Surrogate-model predictions

compound	symmetry	case	method	result
wurtzite AlN	P63mc	vacancy of N next to interstitial Mn	estimated HSE06	complex binding energy for (V_N-Mn_i)• formed from V_N• + Mn_i× (isolated defects minus complex) 1.55 eV
monoclinic Ga2O3	-	complex of a substitutional Si impurity at the O site and a substitutional Re impurity at the Ga site (Si_O–Re_Ga)	ML-estimated HSE06	complex binding energy for neutral defects (isolated defects minus complex) 1.97 eV
cubic CaF2	-	complex of a substitutional Si impurity at the F site and a substitutional P impurity at the F site (Si_F–P_F)	ML-HSE06	complex binding energy for (P_F-Si_F)••• formed from P_F× + Si_F••• (isolated defects minus complex) 5.29 eV
zinc-blende InP	F-43m	complex of interstitial Co and a vacancy on the P sublattice (Co_i–V_P)	ML-estimated HSE06	complex binding energy for Fermi energy at mid-gap (isolated defects minus complex) 0.49 eV